# Machine-learning estimates for possibly hypothetical materials

[ML-r2SCAN] cubic Al4TeSe8 (No. 216), (311) slab: specific surface energy = 0.11 J/m²
[ML-r2SCAN] Ca8Mg4InGa4Ru2 (Amm2), (001) surface: specific surface energy = 0.61 J/m²